compound, symmetry, case, method, remark, result
MnSi2B2O8, P321, "Si migration by the vacancy mechanism, charge: 2, path: the easiest", ML-r²SCAN+U on a learned potential's paths, -, diffusion barrier 2.56 eV
TlCaCl2F, P21/m, -, ML-r²SCAN+rVV10, -, formation energy -2.58 eV atom⁻¹
a-Nd₀.₆B₀.₄O₀.₉₁N₀.₃₉–Ge interface, -, -, ML-r²SCAN with hybrid band edges, a learned potential made the glass; this method failed a lab check; 4f levels left out, conduction-band offset ΔE_c (insulator relative to the semiconductor) 2.41 eV
S₂Ta₃Ti, "P4/nmm, tetragonal", -, ML-DFT-HSE06, -, predicted electronic band gap 0.00 eV
Au(001)–Li₂CO₃(001) (zabuyelite type) interface, -, -, ML-r²SCAN+rVV10 with HSE06 band edges, -, n-type Schottky barrier height 4.46 eV
GaPdTa₆, "Pm3̄, cubic", -, ML-DFT-r2SCAN, -, modulus of rigidity 81 GPa
Li9Al5InSb9, Fmmm, -, ML-r²SCAN+rVV10, -, average electron effective mass 0.34 m_e
AlAs/In₀.₈₁₂₅Al₀.₁₈₇₅As₀.₂₅P₀.₇₅ interface (substrate: GaAs(001)), -, -, ML-HSE06 + spin-orbit coupling, this method failed a lab check, band offset CBM(second layer) − CBM(first layer) -0.15 eV
Au₆B₅Ga₂In₅Sn₆, "Cmmm, orthorhombic", -, ML-DFT-r2SCAN, -, modulus of rigidity 24.1 GPa
single-layer PtSe₂ in contact with Al(111), -, -, ML-r²SCAN+rVV10, -, unrelaxed separation energy per unit area 0.68 J/m2
Ta₃Ni/a-HfO₂, -, -, ML-DFT-r2SCAN, a learned potential made the glass, unrelaxed interfacial separation energy per unit area 3.27 J/m2
NiSi₂(110) covered by Cr₃C(010), -, -, ML-r²SCAN+rVV10, this method failed a lab check, separation work 4.77 J/m2